compound  symmetry  case  theory  κph with boundary scattering for 100 nm grains [W/mK]
Ca2(TeO3)F2  P1  at 300 K  ML-r²SCAN  1.4
Ru3Mo4Sr6O24  P-31c  at T = 300 K  ML-r²SCAN+U  1.5
PtGeSe4  C2/m  at T = 300 K  ML-r²SCAN+rVV10  8
CoLuTeO6  P-31c  at T = 300 K  ML-r²SCAN+U  8
Cu4SrBaSi2O10  C2/m  at T = 300 K  ML-r²SCAN+U  1.8
NiZn2SiO5  C2/m  at T = 300 K  ML-r²SCAN+U  5
BeCaSrS2  Cmc21  at T = 300 K  ML-r²SCAN+rVV10  3.5
BaAl3TcO8  C2/m  at 300 K  ML-r²SCAN+U  3.5
Bi2Te2Se  Cc  at T = 300 K  ML-r²SCAN+rVV10  0.9
BiCoIn2O6  Pmc21  at T = 300 K  ML-r²SCAN+rVV10  2.3
MgPdBr2  Cmme  at T = 300 K  ML-r²SCAN  1.6
Tl2GeO5  C2/c  at T = 300 K  ML-r²SCAN  1.4
CrMn2O4  C2/c  at T = 300 K  ML-r²SCAN+U  9
Ta2Ca2O7  C2/m  at T = 300 K  ML-r²SCAN  3.3
Sr3Al2Se6O18  R-3c  at T = 300 K  ML-r²SCAN  1.9
KBaHfTaO6  F-43m  at 300 K  ML-r²SCAN  6
Ga2SrO4  Ama2  at T = 300 K  ML-r²SCAN  1.2
Gd2Sr2O2S3  C2/m  at T = 300 K  ML-r²SCAN  2.8
LuIn2As3  I-4m2  at T = 300 K  ML-r²SCAN+rVV10  3.7
AgBi3Se2O4  P42/mmc  at 300 K  ML-r²SCAN  1.2
CaIn2F8  P4/mcc  at 300 K  ML-r²SCAN  2.2
Cr3Sr5O12N  P63  at T = 300 K  ML-r²SCAN+U  0.9
Cd3Zn3P4  P2/m  at T = 300 K  ML-r²SCAN+rVV10  0.8
Si10C9  C222  at T = 300 K  ML-r²SCAN  40